Estimated by a model fitted to DFT

compound	space group	case	functional	remark	result
monoclinic HfO$_{2}$	P2$_{1}$/c, No. 14	complex formed by a tin-for-hafnium substitution and interstitial nitrogen (Sn$_{Hf}$–N$_{i}$)	estimated HSE06	-	E$_{bind}$ for Fermi level at the conduction band minimum (positive if bound) -0.76 eV
4H-SiC	-	complex formed by a chlorine-for-silicon substitution and an oxygen-for-carbon substitution (Cl$_{Si}$–O$_{C}$)	surrogate HSE06	shallow levels aren't counted	(0/+) charge transition level above the VBM 2.02 eV